{"compound": "(100) SnInPtRhBa surface", "space_group": "P4/nmm, no. 129", "method": "ML-DFT-r2SCAN", "electron work function [eV]": 3.53}